| Compound | Space group | System | Functional | Remark | Result |
|---|---|---|---|---|---|
| WMoTeS3 | P-6m2 | - | ML-HSE | - | estimated energy gap 0.32 eV |
| amorphous Si15Ge11Te50S24 | - | - | ML-r²SCAN+rVV10 | a learned potential made the glass | elastic modulus 16.9 GPa |
| (113) tetragonal Na₄Ag₂Se surface | P4/nmm, no. 129 | - | ML-r²SCAN | - | electron work function 2.47 eV |
| Rh on AlSb(001) | - | - | ML-r²SCAN | - | interfacial energy per unit area (γ_int) -1.54 J/m^2 |
| (SrO)₀.₅₉(ZrO₂)₀.₄₁ glass | - | - | ML-r²SCAN+rVV10 | a learned potential made the glass | elastic modulus 74 GPa |
| Na2V3O8 | P4bm | at 300 K | ML-r²SCAN+U | - | kL (no isotope scattering) 1.30 W m⁻¹ K⁻¹ |
| monoclinic Mg₂Ga₂NbN₅ | C2, no. 5 | - | ML-r²SCAN | - | estimated energy gap 2.34 eV |
| amorphous In96Sn4 oxide | - | - | ML-r²SCAN+rVV10 | a learned potential made the glass | ρ 6.89 g/cm³ |